NbRu4Ge3 (Pmmm) by ML-r2SCAN => cohesive energy 5.70 eV/atom
orthorhombic Al6Co5Pt (Immm) by ML-r2SCAN => magnetisation 0.114 T